Estimates for ideal, clean interfaces

Within surrogate r²SCAN+rVV10, Cmcm Hf$_3$AlN(001)/Fd-3m LiZn(111) is found to have a work of separation of 2.17 J/m^2.

Within surrogate r²SCAN+rVV10, P6/mmm YSi$_2$(10-11)/P4$_2$/mnm MoO$_2$(101) is found to have a work of separation of 1.71 J/m^2.

Within surrogate r²SCAN+rVV10, Cmcm ScSi(010) on P4/mbm Hf3Ge2(110) is found to have a work of separation of 2.75 J/m^2.

Within surrogate r²SCAN+rVV10, Pm-3m ErMg(110)/P4$_2$/mnm TaO$_2$(110) is found to have a work of separation of 2.83 J/m^2.